Estimated by a model fitted to DFT

| Compound | Case | Method | Remark | +1/-1 charge-state transition energy above the VBM [eV] |
|---|---|---|---|---|
| monoclinic HfO2 | C_i-H_i complex | ML-HSE06 | shallow levels aren't counted | 3.12 |